Machine-learning estimates for possibly hypothetical materials (not first-principles results)

1. amorphous SiO2/HfO2 stack with an oxide layer whose cations are 75% boron and 25% yttrium: ML-r²SCAN (remark: a learned potential made the glass; this method failed a lab check; the HfO2 is largely crystalline) Vth change -0.229 V
2. amorphous SiO2/HfO2 with an oxide layer of 75% Dy and 25% Bi: ML-r²SCAN (remark: a learned potential made the glass; this method failed a lab check; the HfO2 is largely crystalline) Vth change -0.522 V